Q: What does ML-HSE06 on a learned potential's paths give for gallium diffusion via vacancies in BiGaHfO<sub>8</sub>Sn in Imm2, #44 (ion charge: 3, path: the easiest)?
A: The activation barrier for hopping is 2.34 eV.

Q: What does ML-r2SCAN on a learned potential's paths give for magnesium diffusion via vacancies in pyrite-type MgO<sub>2</sub> (ion charge: 2, path: the easiest)?
A: The activation barrier for hopping is 1.92 eV.

Q: What does ML-HSE06 on a learned potential's paths give for Mg migration by the interstitial mechanism in MgP2 in C2/c (charge: 2, path: the easiest)?
A: The activation barrier for hopping is 0.46 eV.

Q: What does ML-r2SCAN on a learned potential's paths give for O migration by the vacancy mechanism in AuO2 in C2/c (charge: -2, path: the easiest)?
A: The activation barrier for hopping is 1.20 eV.

Q: What does ML-r2SCAN on a learned potential's paths give for Hg migration by the interstitial mechanism in HgInO2 in R-3m (charge: 1, path: the easiest)?
A: The activation barrier for hopping is 0.16 eV.

Task: estimate the ML-r2SCAN on a learned potential's paths result for Mo migration by the interstitial mechanism in TaNb4Mo3 in P4/mmm (path: the easiest).
Answer: activation barrier for hopping 0.28 eV

Q: What does ML-r2SCAN on a learned potential's paths give for Al migration by the vacancy mechanism in La2Al9AgPtAu2 in R-3m (path: the easiest)?
A: The activation barrier for hopping is 0.88 eV.

Q: What does ML-r2SCAN+rVV10 on a learned potential's paths give for Te<sub>i</sub> migration in DySb<sub>3</sub>Te<sub>6</sub> in R-3m, #166 (path: the easiest)?
A: The activation barrier for hopping is 0.28 eV.

Q: What does ML-r2SCAN on a learned potential's paths give for Ga migration by the vacancy mechanism in Nb4Ga11 in P-1 (path: the easiest)?
A: The activation barrier for hopping is 0.55 eV.

Task: estimate the ML-r2SCAN+rVV10 on a learned potential's paths result for Ca<sub>i</sub> migration in B3 CaS (ion charge: 2, path: the easiest).
Answer: activation barrier for hopping 0.82 eV

Q: What does ML-HSE06 on a learned potential's paths give for rhodium diffusion via vacancies in O<sub>4</sub>RhV in I4<sub>1</sub>/amd, #141 (ion charge: 3, path: the easiest)?
A: The activation barrier for hopping is 2.43 eV.

Q: What does ML-HSE06 on a learned potential's paths give for mercury diffusion via vacancies in HgMgTe<sub>2</sub> in P-4m2, #115 (ion charge: 2, path: the easiest)?
A: The activation barrier for hopping is 0.91 eV.